Machine-learning estimates, not calculations

Task: estimate the ML-r²SCAN+rVV10 result for Pm-3m YbIn(110) on Pm-3m PdCu3(100).
Answer: work of interfacial separation 3.06 J/m²

Q: What does ML-r²SCAN+rVV10 give for cubic Li2AgSb(110) deposited on monoclinic Cu2GeSe3(010)?
A: The work of interfacial separation is 0.99 J/m².

Q: What does ML-r²SCAN+rVV10 give for monoclinic TaSe3(001) deposited on orthorhombic GeAsSe(001) (remark: this method failed a lab check: work of separation)?
A: The work of interfacial separation is 0.25 J/m².

Task: estimate the ML-r²SCAN+rVV10 result for Cmce Bi2TeO6(110) on P-3c1 Mg4Ta2O9(0001).
Answer: work of interfacial separation 1.61 J/m²

Q: What does ML-r²SCAN+rVV10 give for tetragonal TiAl3(001) deposited on bcc K(111)?
A: The work of interfacial separation is 0.97 J/m².

Q: What does ML-r²SCAN+rVV10 give for Pm-3m RuAl(110) on Pm-3m HoTl(100)?
A: The work of interfacial separation is 3.34 J/m².

Q: What does ML-r²SCAN+rVV10 give for cubic ZrRu(100) deposited on tetragonal CuGaS2(110) (remark: this method failed a lab check: work of separation)?
A: The work of interfacial separation is 2.62 J/m².

Task: estimate the ML-r²SCAN+rVV10 result for tetragonal MoSi2(110) deposited on rhombohedral MoS2(0001) (remark: this method failed a lab check: work of separation).
Answer: work of interfacial separation 0.72 J/m²

Q: What does ML-r²SCAN+rVV10 give for C40 NbGe2(10-10) deposited on hexagonal MoSe2(0001) (remark: this method failed a lab check: work of separation)?
A: The work of interfacial separation is 0.78 J/m².

Task: estimate the ML-r²SCAN+rVV10 result for Sr-terminated SrSnO3(010) covered by K(110) (remark: this method failed a lab check: a work of adhesion's change between two substrates).
Answer: work of separation (WoS) 0.54 J/m²

Q: What does ML-r²SCAN+rVV10 give for hexagonal SrCuAs(10-10) deposited on orthorhombic BaAu2P4(001)?
A: The work of interfacial separation is 1.15 J/m².

Q: What does ML-r²SCAN+rVV10 give for η′-Cu6Sn5(001) deposited on L12 VRh3(100)?
A: The work of interfacial separation is 3.65 J/m².

Q: What does ML-r²SCAN+rVV10 give for orthorhombic LaRh(010) deposited on tetragonal Mo3B2(110)?
A: The work of interfacial separation is 3.11 J/m².

Q: What does ML-r²SCAN+rVV10 give for Fm-3m NdTe(100) on Fd-3m Lu2Ti2O7(100) (remark: this method failed a lab check: work of separation)?
A: The work of interfacial separation is 1.14 J/m².

Q: What does ML-r²SCAN+rVV10 give for hexagonal Pt2B(10-10) deposited on cubic CoGa(110)?
A: The work of interfacial separation is 3.25 J/m².

Task: estimate the ML-r²SCAN+rVV10 result for P6/mmm HfB2(10-11) on Pm-3m Ni3Si(111).
Answer: work of interfacial separation 4.12 J/m²

Task: estimate the ML-r²SCAN+rVV10 result for cubic ScSe(100) deposited on hexagonal Hf5Si3(10-10).
Answer: work of interfacial separation 1.94 J/m²

Q: What does ML-r²SCAN+rVV10 give for CuAu(101) on TaN(10−11) (ε-TaN structure) (remark: this method has passed no lab check, and failed one on pairs that react)?
A: The work of separation (WoS) is 2.66 J/m².

Q: What does ML-r²SCAN+rVV10 give for α-Pt2Si(100) deposited on tetragonal SrS2(001) (remark: this method failed a lab check: work of separation)?
A: The work of interfacial separation is 1.87 J/m².

Q: What does ML-r²SCAN+rVV10 give for monoclinic Lu2SiO5(20-1) deposited on monoclinic Y2GeO5(20-1)?
A: The work of interfacial separation is 3.02 J/m².

Task: estimate the ML-r²SCAN+rVV10 result for pyrite-type CuS2(110) deposited on orthorhombic antiperovskite Sr3SiO(001) (remark: this method failed a lab check: work of separation).
Answer: work of interfacial separation 2.18 J/m²

Task: estimate the ML-r²SCAN+rVV10 result for cubic CoSi2(110) deposited on cubic NaBr(110) (remark: this method failed a lab check: work of separation).
Answer: work of interfacial separation 0.46 J/m²

Task: estimate the ML-r²SCAN+rVV10 result for cubic GeTe(100) deposited on tetragonal TeO2(101).
Answer: work of interfacial separation 0.39 J/m²

Task: estimate the ML-r²SCAN+rVV10 result for PbO(001) covered by La(001) (remark: this method failed a lab check: a work of adhesion's change between two substrates).
Answer: work of separation (WoS) 0.66 J/m²